ML-DFT-r2SCAN gives Gd and Ga on each other's sites in GaGd₃O₆ (P1̄, #2) (charge: 0) a formation energy of a close antisite pair of 1.9 eV.

ML-DFT-HSE06 gives a Ba₅W₃O₁₄(001) slab (Cc, #9) (from the bulk band edges) an ionization energy of 5.1 eV.